Rough figures, taken from calculations and perturbed at random.

Q: What is the approximate r2SCAN with HSE06 band edges hole barrier for Mg on diamond(110) (remark: this method failed its lab check)? A: 1.5 eV.
Result for the interface between RuGa and AlGaN2(000-1) (remark: this method failed its lab check), approximate r2SCAN with HSE06 band edges level, hole barrier: about 1.58 eV.
Approximate r2SCAN with HSE06 band edges hole barrier for the interface between InBi and AlGaN2(10-10) (remark: this method failed its lab check): 2.88 eV.
For a system consisting of the interface between PdSn3 and Ge(100) (remark: this method failed its lab check), the approximate r2SCAN with HSE06 band edges hole barrier is 0.05 eV.
According to approximate r2SCAN with HSE06 band edges, the hole barrier for the interface between ScRh and InAlAs2(110) (remark: this method failed its lab check) equals about 0.79 eV.
Result for the interface between TiSi and Si(100), with segregated C (remark: this method failed its lab check), approximate r2SCAN with HSE06 band edges level, hole barrier: about 0.68 eV.
With approximate r2SCAN with HSE06 band edges, the hole barrier for the interface between PtAl2 and ZnTe(001) (remark: this method failed its lab check) is 1.25 eV.
Property: hole barrier; system: the interface between Hf5Si3 and Si(111), with segregated Mo (remark: this method failed its lab check); approximate r2SCAN with HSE06 band edges value: 0.62 eV.
The approximate r2SCAN+rVV10 with HSE06 band edges hole barrier for a Ti3Al(10-10) contact on BeO(11-20) (remark: this method failed a lab check: a barrier's change between two metals on one substrate) is about 5.08 eV.
The hole barrier for Pm-3m Sc3InN(111) on R-3m Ge4As2Te7(0001) (remark: this method failed a lab check: a barrier's change between two metals on one substrate), according to approximate r2SCAN+rVV10 with HSE06 band edges, is 0.20 eV.
Approximate r2SCAN with HSE06 band edges | the interface between CaMg2 and GaN(0001) (remark: this method failed its lab check) | hole barrier | about 2.28 eV
For the interface between Ni5Ga3 and β-Ga2O3(010) (remark: this method failed its lab check), the hole barrier at the approximate r2SCAN with HSE06 band edges level of theory is 3.25 eV.
Question: For monolayer MoSSe (Se side down) on Rh(111) (remark: this method failed a lab check: a barrier's change between two contacts, against spectra), what is the hole barrier in approximate r2SCAN+rVV10 with HSE06 band edges? Answer: 1.01 eV.
